A machine-learned model estimated all of the following values to approximate the stated functional; they are not calculations or measurements. Some random noise has been added.

Next is the Ca-on-Ge substitution next to F occupying one Ge site in germanium, where ML-estimated HSE06 puts the neutral-state binding energy at 3.72 eV.
This section concerns a defect pair in Ge with an extra Cr atom between lattice sites next to N at a site normally held by Ge, whose neutral-pair binding energy (positive when the pair is more stable than its separate neutral parts) in ML-estimated HSE06 is 3.5 eV.
What does ML-estimated HSE06 give for the attachment energy (one extra neutral interstitial joining a neutral cluster, positive if bound) of Si containing O at an interstitial site attached to the vacancy-dopant cluster Sb3V? 1.2 eV.
ML-estimated HSE06 association energy (energy released on pairing, with all species neutral) for the 1NN complex of one N atom in place of a host Si atom with a single Na interstitial in silicon: about 1.4 eV.
Estimated binding energy (cost of moving the two defects far apart, all species neutral) for Mn substituting for Si and S occupying one Ge site side by side in SiGe, ordered as zinc blende (the real alloy is random) (ML-estimated HSE06): 2.6 eV.
Question: For the Cl interstitial trapped by the vacancy-dopant cluster MgV in Si, what is the incremental binding energy (separate cluster and interstitial minus the combined complex, all neutral) in ML-estimated HSE06? Answer: about 3.3 eV.
Modelling the complex formed when the Ni_i defect joins the dopant-decorated vacancy MgV in Ge with ML-estimated HSE06, one finds that the attachment energy (one extra neutral interstitial joining a neutral cluster, positive if bound) is 2.1 eV.
ML-estimated HSE06 pair binding energy for a complex of a substitutional vanadium atom and substitutional Bi at nearest-neighbour separation in silicon (remark: all defects neutral): 1.32 eV.
Entry for a single Sb2Ga2V defect in germanium (remark: all defects neutral): ML-estimated HSE06 total cluster binding energy = 4.29 eV.
In this work, the trapping energy (energy released when the neutral cluster binds one more neutral interstitial) for the Co_i defect held at a dopant-vacancy complex of composition P2V in Ge (Fd-3m) at the ML-estimated HSE06 level is 3.78 eV.
In the case of C at an interstitial site and the Sb_Ge substitutional defect on neighbouring sites in Ge (remark: all defects neutral), the pair binding energy from ML-estimated HSE06 is 0.7 eV.
Using ML-estimated HSE06, we find that the total binding energy (energy released on assembling the neutral cluster from isolated neutral defects) for a monovacancy with three Se and one B substituted in its first shell in Si (Fd-3m) is about 8.97 eV.
